Formula	Symmetry	Case	Functional	Remark	Result
crystalline CrNb gate electrode on a-HfO2	-	-	ML-r2SCAN meta-GGA	a learned potential made the glass; this method failed a lab check	effective work function 3.78 eV
TlSbTe2(11-20)/CuInS2(110)	-	-	ML-r2SCAN+rVV10	this method failed a lab check	work of separation 0.49 J/m²
amorphous S0.45Ge0.25Te0.21Ga0.09	-	-	ML-r2SCAN+D3	a learned potential made the glass	formation energy -0.26 eV/atom
MoInLaO6	P312, #149	-	ML-r2SCAN meta-GGA	-	static dielectric constant 42.8
crystalline Cu3Mg gate electrode on a-Al2O3	-	-	ML-r2SCAN meta-GGA	a learned potential made the glass; this method failed a lab check	effective work function 3.94 eV
Sr2ZnPtO5	Cmc21	interstitial H	ML-HSE06 hybrid DFT	further charges may be stable	transition level above valence band (0/-1) 2.12 eV
film of Au(100) on MgTiO3(0001)	-	-	ML-r2SCAN+rVV10 with HSE06 band edges	this method failed a lab check	electron barrier 2.63 eV
Ta3Al3N5	P63/mmc	neutral N vacancy, N-rich	ML-GGA-PBEsol	-	formation energy 3.08 eV
VNbSrKO6	Fdd2, #43	(111) facet	ML-GGA-PBEsol	-	work function 3.57 eV
Er5Si3 on an AlN(000-1) substrate	-	-	ML-r2SCAN with HSE06 band edges	this method failed a lab check; 4f levels left out	electron barrier 2.43 eV
SnTiO4	P-421m, #113	(110) facet	ML-r2SCAN meta-GGA	-	ionization energy 7.87 eV
amorphous Sn0.56Hf0.44Ox	-	-	ML-r2SCAN+rVV10	a learned potential made the glass	formation energy -2.59 eV/atom
UFe3Ca2O8	R-3m, #166	-	ML-r2SCAN+U and HSE06	-	electronic permittivity 4.13
MnBa3O4	Pca21, #29	-	ML-r2SCAN meta-GGA	-	formation energy -2.57 eV per atom
lutetium carbodiimide	C2, #5	-	ML-r2SCAN meta-GGA	-	hole mass 1.87 m_e
amorphous Si80Y20 oxide	-	-	ML-r2SCAN+rVV10	a learned potential made the glass	Young's modulus 71 GPa
Pd2SnCs2Se5S6	Pnma, #62	point defect Li_{i}	ML-HSE06 hybrid DFT	further charges may be stable	transition level above valence band (+1/0) 1.72 eV
Bi3YO6	C2/m, #12	-	ML-r2SCAN meta-GGA	-	predicted band gap 2.34 eV
CaTi2SnO6	Pmc21	(110) surface	ML-r2SCAN meta-GGA	-	surface energy 0.87 J/m²
Ni3Co2LaCa2B5	P4/mmm, #123	-	ML-r2SCAN, quasi-harmonic to first order	-	mean linear thermal expansion at 300 K by r2SCAN 9.2 10⁻⁶/K
PdRuSr4	F-43m, #216	point defect Va_{Ru}^0, Ru-rich conditions	ML-r2SCAN meta-GGA	-	formation energy -0.10 eV
amorphous Ti0.53La0.29Al0.18O1.77	-	-	ML-r2SCAN+rVV10	a learned potential made the glass	Young's modulus 107 GPa
Pd gate electrode on a-Al2O3, with 2 O/nm² at the interface	-	-	ML-r2SCAN meta-GGA	a learned potential made the glass	unrelaxed work of separation 1.44 J/m²
LiNbTeO6	P-31c	-	ML-r2SCAN meta-GGA	-	formation energy -1.96 eV per atom
Zr6FeAl2 on a Si(110) substrate	-	-	ML-r2SCAN with HSE06 band edges	this method failed a lab check	electron barrier 0.32 eV
ScPaTe4	R-3m	-	ML-r2SCANh	-	static dielectric constant 27.1
MoAu2PtO6	P-1, #2	-	ML-HSE06 hybrid DFT	-	predicted band gap 1.29 eV
AgTh2Pm	Cmcm, #63	-	ML-r2SCAN meta-GGA	-	formation energy -0.07 eV per atom
1L-MoSSe (S side down) on an AuAl2(111) electrode	-	-	ML-r2SCAN+rVV10 with HSE06 band edges	this method failed a lab check	electron barrier 0.38 eV
Ir(111)/CaCd2P2(0001)	-	-	ML-r2SCAN+rVV10	this method failed a lab check	work of separation 2.02 J/m²
CoFeSi	F-43m, #216	-	ML-r2SCAN meta-GGA	-	mean linear thermal expansion at 300 K 9.7 ppm/K
Ag(001)/LiCl(001) interface	-	-	ML-r2SCAN+rVV10 with HSE06 band edges	-	electron barrier 3.64 eV